Wherever a method is named below, the value is a machine-learned estimate of what it would give, not a calculation or measurement. Some random noise has been added.

ML-predicted r2SCAN | an extra Cr atom between lattice sites at the interface that Si(001) forms with Ir (fcc) (remark: an idealized interface) | interfacial dopant segregation energy | -2.5 eV
In this work, the relaxed separation energy per unit area for the Au(111)/Sr-terminated SrHfO₃(101) interface after the addition of 2.3 F atoms per square nanometre (remark: not checked against measurements) at the ML-predicted r2SCAN level is about 0.56 J m⁻².
For a bromine dopant on an oxygen site adjacent to sodium at an interstitial site in bixbyite In2O3, the ML-predicted HSE06 E_b (positive means attraction) for neutral defects is -0.4 eV.
Next is the nearest-neighbour configuration of an adsorbed Ag atom and Si substituting for S in single-layer WS₂, where ML-predicted HSE06 puts the complex binding energy (sum of the two neutral formation energies minus that of the neutral pair) at 2.91 eV.
Method: ML-predicted r2SCAN; property: relaxed work of adhesion; structure: RuAl(110) on IrO₂(110) with Cl at a dose of 6.7e14 cm^-2 between them (remark: not checked against measurements); value: about 0.3 J m⁻².
